In place of calculations or measurements, all entries below give a machine-learned model's estimate of what the named method would yield. Some random noise has been added.

The segregation energy per atom (most stable interface position minus a position inside the semiconductor) for WGe2 on Si(111) with the Ge_Si substitutional defect at the interface (remark: an idealized interface), according to ML-estimated r2SCAN, is 0.1 eV.
The ML-estimated r2SCAN functional places the energy of segregation (dopant at the optimal interface site minus dopant in the semiconductor) for Ru on Ge(001) with the O interstitial at the interface (remark: an idealized interface) at -1.2 eV.
The bulk-to-interface segregation energy that ML-estimated r2SCAN assigns to an interstitial Hf atom at the interface of Si(001) with an overlayer of Er5Si3 (remark: an idealized interface) is -2.71 eV.
ML-estimated r2SCAN segregation energy per dopant atom for the YSe/Si(001) heterointerface hosting In on the Si sublattice (remark: an idealized interface): about -0.94 eV.
With exchange and correlation described by ML-estimated r2SCAN, the segregation energy per atom (most stable interface position minus a position inside the semiconductor) for Be at a site normally held by Ge at the junction of MoSi2 (MoSi2 type) and Ge(111) (remark: an idealized interface) is -0.9 eV.
The predicted segregation energy per dopant atom for the WB/Si(001) heterointerface hosting Co at an interstitial site (remark: an idealized interface), using ML-estimated r2SCAN, is about -2.4 eV.
In the ML-estimated r2SCAN description of an interface between ReSi and SiGe(001) containing Be on a host lattice site (remark: an idealized interface), the interfacial dopant segregation energy is about -1.01 eV.
The interface segregation energy (referenced to the dopant inside the semiconductor, negative if the best interface site attracts it) that ML-estimated r2SCAN assigns to a single Ag interstitial at the interface between HfGe and Si(001) (remark: an idealized interface) is about -2.46 eV.
